1. monolayer PbI2 on ZrSiTe: ML-r²SCAN+rVV10 unrelaxed work of separation 0.19 J/m²
2. InxGa1−xAs (x = 0.8125)/InxAl1−xAs (x = 0.0625) heterostructure, strained to In0.75Al0.25As (001): ML-HSE06+SOC (remark: this method failed a lab check) hole barrier from the first layer into the second 0.29 eV
3. F-43m BeS(110) on P63/mmc SrAgP(10-10): ML-r²SCAN+rVV10 (remark: this method failed a lab check) work of separation 0.42 J/m²
4. amorphous Si69K31 oxide: ML-r²SCAN+rVV10 (remark: a learned potential made the glass) Young's modulus 40.4 GPa
5. orthorhombic Ni3Ac2H6O9 (space group Cmcm): ML-r²SCAN static permittivity 13.5
6. amorphous Al51Ge49 oxynitride with 20% N: ML-r²SCAN (remark: a learned potential made the glass) static dielectric constant 9.2
7. Ge/Si0.9Sc0.1O1.95 interface: ML-r²SCAN with hybrid band edges (remark: a learned potential made the glass; this method failed a lab check) electron barrier 4.41 eV
8. monoclinic Ti12Zn5MgO30 (space group Pm): ML-HSE predicted band gap 4.27 eV